Estimates for ideal, clean interfaces

1. NiMnSb(111) on K2Pt(110): ML-r2SCAN+rVV10 (remark: this method failed a lab check: work of separation) separation work 1.54 J m⁻²
2. hexagonal C(0001) on InPO4(112): ML-r2SCAN+rVV10 (remark: this method failed a lab check: work of separation) separation work 0.28 J m⁻²